cesium neptunium niobium oxide (CsNpNbO6) in C2/c, no. 15 was studied in ML-r2SCAN, where its static permittivity equals 14.
Within ML-r2SCAN, BaSrZnWO6 in C2/m is found to have a static permittivity of 31.
Within ML-r²SCAN and r²SCAN+rVV10, IrSbSe in Pca21, no. 29 is found to have a static permittivity of 20.
Within ML-r2SCAN, Cr2B9P13 in Amm2, no. 38 is found to have a static permittivity of 14.
NaSmCoW2O7 in Cc, no. 9 was studied in ML-r²SCAN+U and HSE06, where its static permittivity equals 21.
aluminum thallium molybdenum nitride (Al32TlMo2N37) in I4mm, no. 107 was studied in ML-r²SCAN and HSE06, where its static permittivity equals 10.
Within ML-r²SCAN and HSE06, Sc4Al3Cu5Si8O32 in Pc, no. 7 is found to have a static permittivity of 8.
titanium silicide (TiSi) in F-43m, no. 216 was studied in ML-HSEsol, where its static permittivity equals 24.
Within ML-r2SCAN, LiSbF4 in I41/a is found to have a static permittivity of 18.
silver indium selenide (AgInSe2) in R-3m, no. 166 was studied in ML-r2SCAN, where its static permittivity equals 32.
calcium manganese hafnium oxide (Ca2MnHfO6) in P21/c, no. 14 was studied in ML-r²SCAN+U and HSE06, where its static permittivity equals 23.
Within ML-r2SCAN, CsRb4Ag3Se4 in P-1 is found to have a static permittivity of 8.